Estimates, from a fitted model

For each compound: ML-estimated volume per atom V₀ [Å³]; ML-estimated Young modulus [gigapascals]; ML-estimated bulk modulus [GPa]
Ag0.928Na1.449Rb0.621YCl6 (R-3): 27 23.4 21
CdCsDyTe3: 37 30.2 20
B4Cl2GaH11N2: 11.3 16.7 13
Al2CuNZr3 (Fd-3m): 15.9 242 160
Ag4BrFeNO5P5: 16.2 61 54
CaH6NO5P: 9.4 49.0 37
ScCl2.88Br0.12: 27 29.3 18
FMgSbSr: 24 69 48
Cs10Ge2LaP7: 37 21.2 18
Rb0.25K0.75Hg3As2Cl3: 28 26.6 22
ordered Mo0.5W0.5Ge: 15.2 291 210
Ba2O6SnTi: 13.4 259 160
O12Sc2Sr3Ti3: 12.2 233 150
Ca2MgV2(H2O5)2: 10.6 101 69
FeS7Tm4: 21 88 76
NaReS4: 23 26.7 21
Cu3Ge5P6: 18.3 124 80
CuPb5Se4O12F4: 15.7 52 45
BrGd2O9Te3: 16.6 70 56
In2Hg3F8: 16.5 43.2 44
CoGe2Nd2 (C2/m): 21 118 80
NaGa4Ag2 (Pnma): 19.0 63 62
Ba3O10PtY2Zn2: 14.3 150 130
CoF5In: 13.6 65 39
F6TbTl3 (Fm-3m): 20 30.7 31
HoMo3Si7: 14.8 304 170
Re2Sb3Se10: 24 45.7 35
Al2F9Na3: 11.6 76 57
Ag2Cl6Hf: 25 18.1 21
Cr2ErH4O10Rb: 12.8 43.4 34
Gd0.1Yb0.9Fe2O4: 12.4 136 130
YC3Mo: 12.3 251 170